ML estimates for known or invented materials.

According to ML-r2SCAN, ZrVSi on H-terminated diamond(111) has an interface energy of 0.8 J/m².

According to an ML model of a learned potential, amorphous Si78Y15Al7 oxide has a density of 2.6 g/cm³.

At the ML-r2SCAN level, a (010)-oriented As2LaRb3 surface (No. 72) shows a surface energy of 0.2 J/m².

According to ML-r2SCAN+rVV10, I41/amd Sn(110) on Pnma YScO3(001) (remark: this method failed a lab check) has a work of separation of 1.0 J/m².

According to ML-r2SCAN, KSr2GdSn12O16 (P3) (remark: without LO-TO splitting) has a highest zone-center phonon of 656 cm⁻¹.

At the ML-r2SCAN level, a neutral Po-site vacancy (VPo) in CuMn3Po4 (No. 49) (Po-rich) shows a formation energy of 2.0 eV.

At the ML-r2SCAN+rVV10 level, Cmcm HfTe5 (010) grown on P4/mbm Hf3Ge2 (100) (remark: this method failed a lab check) shows a work of separation of 1.8 J/m².

According to ML-r2SCAN+rVV10, amorphous hafnium tantalum oxynitride (Ta/(Hf+Ta) = 0.41, N/(N+O) = 0.48) (remark: a learned potential made the glass) has a density of 9.8 g/cm³.

According to ML-HSE06 + spin-orbit coupling, a CdTe/CdS0.1875Se0.3125Te0.5 heterostructure, pseudomorphic on MgSe0.1875Te0.8125(110) (remark: this method failed a lab check) has a hole barrier from the first layer into the second of 0.4 eV.

At the ML-r2SCAN+rVV10 level, the TaS2/ZrNCl monolayer junction shows a unrelaxed work of separation of 0.2 J/m².

At the ML-r2SCANh level, Nb7O40P7PoW (No. 8) shows an estimated band gap of 2.9 eV.

At the ML-r2SCAN with HSE06 band edges level, Cu on Be's site in Be3P2 (P42/nmc) (remark: further charges may be stable) shows a transition level above valence band (+1/0) of 0.1 eV.

According to ML-r2SCAN+rVV10, amorphous B46Mo29Si25 oxide (remark: a learned potential made the glass) has a density of 3.0 g/cm³.

At the ML-r2SCAN level, SbTi on amorphous ZrO2 (remark: a learned potential made the glass; this method failed a lab check) shows an effective work function of 3.9 eV.

According to ML-r2SCAN+rVV10, amorphous Ag21Ge22Si9S48 (remark: a learned potential made the glass) has a Young's modulus of 37 GPa.

At the ML-r2SCAN level, Ba3CuSr2 (No. 12) shows an estimated band gap of 0.0 eV.